NaCeAsO (P4/nmm) by ML-DFT (r2SCAN) -> permittivity at 633 nm (ε1) 4.4
Ni₄Pd₃ (I4/mmm) by ML-DFT (r2SCAN) -> permittivity at 633 nm (ε1) -16.9
Lu6Al4Zn5Ag15Sn (I4/mmm) by ML-DFT (r2SCAN) -> permittivity at 633 nm (ε1) -9.0
GaAg₄Mg (P4/mmm) by ML-DFT (r2SCAN) -> permittivity at 633 nm (ε1) -16.6
Zn₂Rh₃Co₃ (Pmmm) by ML-DFT (r2SCAN) -> permittivity at 633 nm (ε1) -8.1
NaAg8Rh2Au9 (I4/mmm) by ML-DFT (r2SCAN) -> permittivity at 633 nm (ε1) -12.1
InZn₆Ag₆ (Immm) by ML-DFT (r2SCAN) -> permittivity at 633 nm (ε1) -26.1
Ca3Nb7In4 (C2/m) by ML-DFT (r2SCAN) -> permittivity at 633 nm (ε1) -0.3
MgGe (P-1) by ML-DFT (r2SCAN) -> permittivity at 633 nm (ε1) 13.4
BiS₂Ti₈ (P3̄m1) by ML-r2SCAN+rVV10 -> permittivity at 633 nm (ε1) -0.1
ScMn2Si4HgRh2 (P3m1) by ML-DFT (r2SCAN) -> permittivity at 633 nm (ε1) 4.1
ordered Pt₂Zn₂.₅Mg₀.₅ (C2/m) by ML-DFT (r2SCAN) -> permittivity at 633 nm (ε1) -9.8
La2In2Al6Si3 (I4mm) by ML-DFT (r2SCAN) -> permittivity at 633 nm (ε1) -9.9
La₂NPtSb₂ (P3m1) by ML-r2SCAN+rVV10 -> permittivity at 633 nm (ε1) 9.1
IrPtSi₃ (I422) by ML-DFT (r2SCAN) -> permittivity at 633 nm (ε1) 4.2
AuNiSi₄ (P4/mmm) by ML-DFT (r2SCAN) -> permittivity at 633 nm (ε1) 6.0